Surrogate-model predictions

- bulk hexagonal BN, C_B-Cr_i complex: estimated HSE06 (remark: shallow levels aren't counted) transition level above valence band (+2/+1) 1.53 eV
- MgO (Fm-3m), Be on Mg's site next to Fe on Mg's site: surrogate HSE06 (remark: shallow levels aren't counted) energy of the -1/-2 transition below the conduction band bottom 0.16 eV
- tetragonal SrTiO3, Zn at a site normally held by Ti next to a single Na interstitial: ML-predicted HSE06 pair binding energy (Zn_Ti(-2) + Na_i(+1) → Zn_Ti–Na_i(-1)) 0.27 eV
- HfZrO4 (Pc), Ti at a Hf site paired with a Mn_i interstitial, an ordered alloy: estimated HSE06 neutral-state association energy 0.79 eV